Surrogate-model predictions

At the surrogate r2SCAN+rVV10 level, a cubic TbHg(100)/tetragonal Ta$_{5}$Si$_{3}$(211) junction shows a work of separation of 3.3 J/m². At the surrogate r2SCAN+rVV10 level, P63/mcm Zr5Ge3(10-10) on Fm-3m Rh(100) shows a work of separation of 5.1 J/m². At the surrogate r2SCAN+rVV10 level, a hexagonal Zr(0001)/orthorhombic LaGaO$_{3}$(110) junction (remark: this method failed a lab check: work of separation) shows a work of separation of 2.8 J/m². According to surrogate r2SCAN+rVV10, I4/mmm HfH2(112) on I4/mmm TaNi2(001) has a work of separation of 3.6 J/m². At the surrogate r2SCAN+rVV10 level, a hexagonal Tm(10-10)/tetragonal Ni$_{2}$B(110) junction shows a work of separation of 4.3 J/m². At the surrogate r2SCAN+rVV10 level, a bcc W(100)/orthorhombic ScSi(111) junction shows a work of separation of 4.1 J/m². At the surrogate r2SCAN+rVV10 level, Sb(0001) on IrO2(110) (rutile structure) (remark: this method has passed no lab check, and failed one on pairs that react) shows a work of separation of 1.2 J/m². At the surrogate r2SCAN+rVV10 level, a kesterite Cu$_{2}$ZnSnS$_{4}$(100)/tetragonal K$_{2}$HgO$_{2}$(001) junction shows a work of separation of 0.3 J/m². According to surrogate r2SCAN+rVV10, a monoclinic TiS$_{3}$(001)/orthorhombic antiperovskite Sr$_{3}$SiO(100) junction has a work of separation of 1.3 J/m². According to surrogate r2SCAN+rVV10, a film of Al$_{3}$Sc(111) on HfGeO$_{4}$(112) (remark: this method failed a lab check: a work of adhesion's change between two substrates) has a work of separation of 2.2 J/m². At the surrogate r2SCAN+rVV10 level, a fcc Cu(100)/AuCu3-type TmIn$_{3}$(110) junction shows a work of separation of 2.4 J/m². According to surrogate r2SCAN+rVV10, a tetragonal V$_{3}$B$_{2}$(110)/tetragonal ZrAl$_{3}$(101) junction has a work of separation of 3.8 J/m². At the surrogate r2SCAN+rVV10 level, a C49 ZrSi$_{2}$(021)/AlB2-type ThNi$_{2}$(0001) junction shows a work of separation of 4.3 J/m². According to surrogate r2SCAN+rVV10, an orthorhombic BaPd(010)/hexagonal Be(10-11) junction has a work of separation of 1.2 J/m². According to surrogate r2SCAN+rVV10, a cubic InSb(110)/rhombohedral RbSmS$_{2}$(10-14) junction has a work of separation of 0.4 J/m². At the surrogate r2SCAN+rVV10 level, a rhombohedral LaAlO$_{3}$(10-11)/cubic ZrO$_{2}$(111) junction shows a work of separation of 1 J/m². At the surrogate r2SCAN+rVV10 level, an orthorhombic Ca$_{2}$Sn(100)/orthorhombic Pb$_{3}$O$_{4}$(100) junction shows a work of separation of 2.3 J/m². At the surrogate r2SCAN+rVV10 level, a hexagonal WC(11-20)/orthorhombic antiperovskite Sr$_{3}$SiO(100) junction (remark: this method failed a lab check: work of separation) shows a work of separation of 1.9 J/m². According to surrogate r2SCAN+rVV10, a tetragonal CuAl$_{2}$(110)/L10 MnPt(001) junction has a work of separation of 3.6 J/m². According to surrogate r2SCAN+rVV10, a fcc Cu(110)/orthorhombic Cr$_{3}$C$_{2}$(101) junction has a work of separation of 3.3 J/m². At the surrogate r2SCAN+rVV10 level, a hexagonal Re(10-11)/orthorhombic AlGaN$_{2}$(100) [wurtzite (11-20)] junction (remark: this method failed a lab check: work of separation) shows a work of separation of 3.1 J/m². According to surrogate r2SCAN+rVV10, a tetragonal Nb$_{3}$B$_{2}$(111)/hexagonal Tc(10-10) junction has a work of separation of 5.7 J/m². At the surrogate r2SCAN+rVV10 level, P-6m2 WN(10-10) on P-3m1 ThCu2P2(0001) (remark: this method failed a lab check: work of separation) shows a work of separation of 1 J/m². According to surrogate r2SCAN+rVV10, I4/mcm Pt3Ge(211) on I4/mmm La2BiO2(103) has a work of separation of 1.8 J/m². At the surrogate r2SCAN+rVV10 level, a cubic LaRu$_{2}$(111)/cubic LaCd(100) junction shows a work of separation of 2.6 J/m². At the surrogate r2SCAN+rVV10 level, a tetragonal Hf$_{2}$Si(211)/hexagonal Ti(0001) junction shows a work of separation of 4.2 J/m². According to surrogate r2SCAN+rVV10, a body-centered tetragonal In(110)/orthorhombic P$_{2}$O$_{5}$(100) junction (remark: this method failed a lab check: work of separation) has a work of separation of 0.3 J/m². At the surrogate r2SCAN+rVV10 level, a cubic HfN(100)/L12 CuAu$_{3}$(110) junction shows a work of separation of 2.5 J/m². At the surrogate r2SCAN+rVV10 level, R-3m KPrO2(10-14) on R-3m MgCN2(01-12) shows a work of separation of 0.7 J/m². At the surrogate r2SCAN+rVV10 level, a η′-Cu$_{6}$Sn$_{5}$(100)/cubic Nb$_{3}$Al$_{2}$C(110) junction shows a work of separation of 2.9 J/m². According to surrogate r2SCAN+rVV10, a fcc Pd(111)/hexagonal Pd$_{2}$Ge(10-10) junction has a work of separation of 3.3 J/m². At the surrogate r2SCAN+rVV10 level, a cubic GeTe(110)/cubic ScF$_{3}$(100) junction shows a work of separation of 0.3 J/m².